Within ML-DFT (r2SCAN), TaFeVTi (P-3m1) is found to have an interband contribution to ε2 at 0.5 eV of 81.
Within ML-r2SCAN+rVV10, Ag3Cs4Cl10 (I4/mmm) is found to have an interband contribution to ε2 at 0.5 eV of 13.
Within ML-DFT (r2SCAN), Ti5TaC3N2 (P2_12_12_1) is found to have an interband contribution to ε2 at 0.5 eV of 63.
Within ML-DFT (r2SCAN), AgFe2Pr2 (P4/mbm) is found to have an interband contribution to ε2 at 0.5 eV of 68.
Within ML-DFT (r2SCAN), PbNiTi3C12 (P4/mbm) is found to have an interband contribution to ε2 at 0.5 eV of 38.
Within ML-DFT (r2SCAN), Co5Fe5Ba2 (Pmmm) is found to have an interband contribution to ε2 at 0.5 eV of 47.
Within ML-DFT (r2SCAN), CaNi2Ba2 (C2/c) is found to have an interband contribution to ε2 at 0.5 eV of 48.
Within ML-DFT (r2SCAN), Al3MnSb4 (P6_3mc) is found to have an interband contribution to ε2 at 0.5 eV of 15.
Zn5Ir6Hf (Cmmm) was studied in ML-DFT (r2SCAN), where its interband contribution to ε2 at 0.5 eV equals 56.
Within ML-DFT (r2SCAN), Bi2CuZr3Hf3 (P-62m) is found to have an interband contribution to ε2 at 0.5 eV of 32.
InCo2Y (Fm-3m) was studied in ML-DFT (r2SCAN), where its interband contribution to ε2 at 0.5 eV equals 45.
ordered Zr1.5Ti0.5N (Amm2) was studied in ML-DFT (r2SCAN), where its interband contribution to ε2 at 0.5 eV equals 33.
Cr8Si3CSO3 (P3121) was studied in ML-DFT (r2SCAN), where its interband contribution to ε2 at 0.5 eV equals 35.
Within ML-DFT (r2SCAN), CuPdIrSb (F-43m) is found to have an interband contribution to ε2 at 0.5 eV of 44.
Sn5NiCuScSr10 (Pmmn) was studied in ML-DFT (r2SCAN), where its interband contribution to ε2 at 0.5 eV equals 13.
Within ML-DFT (r2SCAN), Pt5Mg5B2 (P-1) is found to have an interband contribution to ε2 at 0.5 eV of 72.